Machine-learning estimates, not calculations

ML-predicted HSE06 gives a Ba atom occupying a W site paired with P replacing a S atom in bulk 2H-WS2 a pair binding energy at total charge +1 of 1.03 eV.

ML-HSE06 gives As on O's site next to Hf on Al's site in θ-Al2O3 a defect-pair binding energy for As_O(+2) + Hf_Al(+1) → As_O–Hf_Al(+3) of -0.82 eV.

surrogate HSE06 gives a nearest-neighbor pair of a N atom at an interstitial site and an extra, interstitial Cl atom in diamond (C) a charge-neutral pair binding energy of 4.12 eV.

estimated HSE06 predicts that Fe on Si's site next to interstitial Cu in α-quartz SiO2 has a binding energy (positive if they attract) (Fe_Si(-1) + Cu_i(+1) → Fe_Si–Cu_i(0)) of 1.55 eV.

surrogate HSE06 predicts that arsenic at a hafnium site next to an yttrium atom occupying a zirconium site in HfZrO4 in Pc (an ordered alloy) has a complex binding energy for total charge -2 of 0.05 eV.

estimated HSE06 predicts that P on O's site next to Si on Zn's site in wurtzite ZnO in P63mc has a binding energy, neutral complex from neutral partners of 2.44 eV.

surrogate HSE06 gives the Co_i-Fe_i pair in bixbyite Y2O3 an energy lowering upon pairing, Co_i(0) + Fe_i(0) → Co_i–Fe_i(0) of 0.3 eV.

surrogate HSE06 gives In replacing a Hf atom paired with a N interstitial in monoclinic HfO2 (remark: shallow levels aren't counted) a E_C − ε(0/-2) of 2.8 eV.